Machine-learning estimates for real and hypothetical materials (not first-principles results)

[ML-r²SCAN] Mg2InTaN4 (space group Pmn21): hole Frohlich coupling = 1.86
[ML-r²SCAN] BeGeAsP (space group I212121), temp. 300 K: frequency below which heat is carried (50%) = 65.0 cm-1
[ML-r2SCAN+U and HSE06] LiLaWMoO6 (space group Pc): total infrared intensity = 10502 km/mol
[ML-r2SCAN+U+rVV10] Ca2Sb2AsPO10 (space group Cm): estimated least direct gap = 3.88 eV
[ML-r²SCAN] Nd2Ti3O9 (space group Cm): highest longitudinal phonon frequency at gamma = 847 cm-1
[ML-r²SCAN] BaY24S7O16 (space group P-3m1): highest plasma frequency = 2.81 eV
[ML-r2SCAN+rVV10] Rb4Pt2SeS3 (space group P213): mean phonon frequency = 136 cm-1
[ML-r²SCAN] CaZn2GaPd3 (space group Cmmm): reflectance (dip in reflectance) = 43.8 %
[ML-r2SCAN+rVV10] Tl2TeI6 (space group P2/m): hole mass (along c) = 1.17 m_e
[ML-r²SCAN] Mg2TiMn5 (space group I4/mmm): interband ε2 (0.5 eV) = 52
[ML-r2SCAN with HSE06 band edges] SrGa2O4 (space group Pnma), lithium-on-strontium substitution (Li_Sr), in the growth environment that most promotes this defect (remark: further charges may be stable): formation energy with Fermi level at valence band top (charge -1) = 2.94 eV
[ML-r²SCAN] LaRh2ZnGe (space group P4/nmm): elastic constant (C44) = 43.5 GPa
[ML-r2SCAN+rVV10] MgSn2As2 (space group R-3m): daylight through a 10 nm film = 14.8 %
[ML-r2SCAN+U] MgGaO3 (space group P-1): volume = 10.3 Å³/atom
[ML-r2SCAN+rVV10] BiSr3Cu2 (space group C2/m): elastic constant (C33) = 45 GPa
[ML-r²SCAN] Pt2NiGe (space group R3m): cohesive energy = 5.26 eV/atom